Please note that all values here are machine-learned estimates of the indicated method's results, not actual calculations or measurements. Some random noise has been added.

For Ga occupying one Si site at the boundary between Si(110) and a film of V3Si (remark: an idealized interface), we find the ML-estimated r²SCAN energy of segregation (dopant at the optimal interface site minus dopant in the semiconductor) to be -0.7 eV.
Property: pair binding energy (> 0 is attractive) for neutral pair from neutral constituents; system: a substitutional Br atom paired with a substitutional Cu atom in Si; ML-estimated HSE value: about 2.54 eV.
According to ML-estimated HSE, the interstitial detachment energy (cost of moving the added interstitial far from the cluster, all species neutral) for a dopant-vacancy complex of composition GeV in diamond cubic Si (Fd-3m) after capturing one Zn atom in an interstitial position equals 4.9 eV.
The ML-estimated HSE value of the binding energy (positive if they attract) (between neutral defects) for P at the In position adjacent to the vanadium interstitial in CuAu-type In0.5Ga0.5As (compositionally ordered alloy) is about 1.65 eV.
Here the association energy (energy released on pairing) for neutral defects for the Zr–Br complex (Zr_Ge–Br_Ge) in diamond-cubic Ge is given by ML-estimated HSE as 2.5 eV.
With ML-estimated r²SCAN, the interfacial segregation energy (energy at the preferred interface site, taking the semiconductor interior as zero) for one In atom in place of a host Si atom sitting between the Nb3Ir film and the Si(111) surface (remark: an idealized interface) is about -1.72 eV.
[ML-estimated HSE] The binding energy Eb (neutral defects, energy released on pairing) for the Bi_{O}–Sb_{O} pair in beta-gallium oxide (C2/m, monoclinic) is about -0.4 eV.
Result for interstitial Au at the V3Ge (relaxed from COD 1538974)/Si(001) interface (remark: an idealized interface), ML-estimated r²SCAN level, segregation energy per atom (most stable interface position minus a position inside the semiconductor): -3.1 eV.
Here the E_bind for neutral pair from neutral constituents (isolated defects minus complex) for the As_Ge-Cu_i associate in zinc-blende SiGe (F-43m, #216, an ordered alloy) is given by ML-estimated HSE as about -0.1 eV.
What does ML-estimated HSE give for the pairing energy (neutral defects, positive if bound) of a pair made of a sulfur monovacancy and a boron-on-molybdenum substitution in 2H-molybdenum(IV) sulfide? 1.7 eV.
Property: dopant segregation energy; system: the Cl_i defect where V2H meets Si(001) (remark: an idealized interface); ML-estimated r²SCAN value: -1.83 eV.
ML-estimated r²SCAN+rVV10 puts the relaxed adhesion energy (work per area to split the interface, minimized over which surface keeps the impurity) for Ta(110)/YF3(111) with Cl at a coverage of 1 ML between film and substrate (remark: this method failed a lab check: a work of adhesion's change between two substrates) at 0.7 J/m2.
Q: What is the ML-estimated r²SCAN relaxed interfacial work of separation for Cr(110) on CaF2(111) with C impurities at 6.9e14 cm⁻² where the two meet (remark: not checked against measurements)? A: about 0.0 J/m2.
As for Al substituting for Si at the interface of Si(001) with an overlayer of Er5Si3 (remark: an idealized interface), the segregation energy (negative when the best interface site is more stable than a site inside the semiconductor) with ML-estimated r²SCAN comes out at -1.0 eV.
Our ML-estimated r²SCAN+rVV10 estimate of the relaxed work of separation for CuZn(110) on rock salt-type TaN(001) with 1.2e15 atoms/cm² of B between them (remark: this method has passed no lab check, and failed one on pairs that react) is 3.0 J/m2.
Estimated binding energy for neutral defects (isolated defects minus complex) for the W_Ge-Nb_i complex in α-Ge (ML-estimated HSE): 2.3 eV.
The entry for Al3Sc(111) bonded to Al-terminated V2AlC(0001) with N at an areal density of 9.6 nm^-2 in between (remark: not checked against measurements) records the ML-estimated r²SCAN work of separation after relaxation as 1.8 J/m2.
The value we adopt for the ML-estimated r²SCAN+rVV10 work of separation after relaxation of the Au(111)/TaSi2(11-21) stack with F at 1 monolayer coverage between the layers (remark: this method has passed no lab check, and failed one on pairs that react) is about 0.3 J/m2.
